Machine-learning estimates, not calculations

Compound  Theory  Work per unit area to separate the interface into two free surfaces [J/m^2]
I4/mmm K2MgH4(001) on Pa-3 PtP2(100)  surrogate r2SCAN+rVV10  0.6
orthorhombic ScGe$_{2}$(021)/hexagonal Zr(10$\bar{1}$1)  surrogate r2SCAN+rVV10  3.3